Estimates, from a fitted model

For each compound: ML-estimated static dielectric constant; ML-estimated band gap [eV]
Ca2CoMoO6: 20 1.45
BaZrGe2.94Te0.06O9: 10 5.01
EuNbGeO6: 20 3.66
NaP0.999Sb0.001O3: 5.9 7.05
AgFeMoWO8 (I41/a): 15 2.15
Ag2WS4 (silver tungsten sulfide): 6.8 2.11
BaCl0.98Br0.02I: 9 5.90
FeNiO2: 13 2.46
K10O16SnW3: 9 3.94
Sr2HoTaCO8: 17 4.52
CuI2: 7.9 1.48
MnCo0.97Gd2Pb0.03O6: 18 1.42
MgSnF6 (magnesium hexafluorostannate): 4.8 7.76
Cu3SO6: 9 2.60
Sr2MnCr0.05Ga0.95O5.5: 17 2.11
Ag1.96Se0.7S0.3 (#96): 18 0.61
Cu1.8Ni0.2O (copper nickel oxide) (#224): 7.7 2.36
Se2NiO6: 7.0 3.75
CaIBr (calcium bromide iodide) (#62): 6.8 5.94
Tl2Au5F21 (thallium gold fluoride): 4.9 2.89
MgCu6Ge4O15: 9 2.92
Ca4SmNd3O10 (calcium samarium neodymium oxide): 22 5.05
CoSnO3 (cobalt metastannate) (#148): 11 2.27
TbGd(AsO4)2: 10 5.37